- ZnZr4(AsO4)6 (space group C2/c), at 300 K: ML-r²SCAN phonon thermal conductivity parallel to c 1.31 W/(m·K)
- MgZn2Rh3F15 (space group P2_12_12_1), at 300 K: ML-r²SCAN+U phonon thermal conductivity parallel to c 3.8 W/(m·K)